Note: every value here is a machine-learned estimate of the named method's result; none was calculated or measured. Some random noise has been added.

For Ni(111)/baddeleyite-type HfO2(001) with 2/3 ML of O between film and substrate (remark: not checked against measurements), the impurity-modified work of separation at the ML-predicted r2SCAN level of theory is 0.50 J/m2.
Within ML-predicted r2SCAN, the relaxed interfacial work of separation for a layer of Ag(001) on a substrate of C40-type NbSi2(11-21) with C at a coverage of 0.93 ML sandwiched between them (remark: not checked against measurements) comes to 0.8 J/m².
Within ML-predicted r2SCAN, the work of separation (relaxed separated slabs minus the joined interface, per unit area, with the impurity on its preferred side) for the Rh(111)/LiF(110) (rock salt structure) interface after the addition of Si at 1/4 monolayer coverage (remark: not checked against measurements) comes to about 0.5 J/m².
In the case of Nb(110)/PtCoO2(01-12) (delafossite structure) with a sheet density of 2.2e14 H atoms per cm² between film and substrate (remark: this method has passed no lab check, and failed one on pairs that react), the relaxed separation work from ML-predicted r2SCAN+rVV10 is about 3.8 J/m2.
ML-predicted r2SCAN puts the relaxed work of separation for an overlayer of Ru(0001) on rock salt-type ZrC(110) with F at 0.40 monolayer coverage at the buried interface (remark: not checked against measurements) at 0.99 J/m2.
In this work, the relaxed work of separation (cost per unit area of detaching the film, with the impurity on the more favourable face) for the Pt(001)/ZrO2(001) (tetragonal zirconia structure) boundary decorated with O at an areal density of 13.9 nm^-2 (remark: not checked against measurements) at the ML-predicted r2SCAN level is about 0.2 J/m².
For a system consisting of the Ag(111)/Zr-ended ZrB2(0001) (aluminium diboride structure) boundary decorated with an amount of O equivalent to 0.44 ML (remark: not checked against measurements), the ML-predicted r2SCAN interfacial work of separation is 1.1 J/m².
If ML-predicted r2SCAN+rVV10 is used for TiN(001) bonded to baddeleyite-type HfO2(111) with a sheet density of 2.1e14 Ti atoms per cm² in between (remark: this method failed a lab check: a work of adhesion's change between two substrates), the resulting interfacial work of separation (both surfaces relaxed, impurity retained by the one that binds it more strongly) is 1.05 J/m².
The table lists the ML-predicted r2SCAN work of separation after relaxation for a film of Pt(111) on Li2SiO3(100) (lithium metasilicate structure) with an amount of Cl equivalent to 0.60 ML at the interface (remark: not checked against measurements) as about 0.2 J/m2.
